Rough figures, taken from calculations and perturbed at random.

We report the approximate r2SCAN+rVV10 with HSE06 band edges VBO (MoS$_{2}$ − LaOBr) for the 2D heterostructure LaOBr/MoS$_{2}$ (remark: this method failed a lab check: barrier for holes) as 1.95 eV.
Within the approximate r2SCAN+rVV10 with HSE06 band edges approximation, the VBO (PtSeS − Mo$_{0.5}$W$_{0.5}$Te$_{2}$) for the 2D heterostructure Mo$_{0.5}$W$_{0.5}$Te$_{2}$/PtSeS (remark: this method failed a lab check: barrier for holes) takes the value -1.20 eV.
Within the approximate r2SCAN+rVV10 with HSE06 band edges approximation, the VBO (PtSe$_{2}$ − CdBr$_{2}$) for the 2D heterostructure CdBr$_{2}$/PtSe$_{2}$ (remark: this method failed a lab check: barrier for holes) takes the value about 2.39 eV.
The entry for the 2D heterostructure SnS$_{2}$/BiI$_{3}$ (remark: this method failed a lab check: barrier for holes) records the approximate r2SCAN+rVV10 with HSE06 band edges VBO (BiI$_{3}$ − SnS$_{2}$) as 0.56 eV.
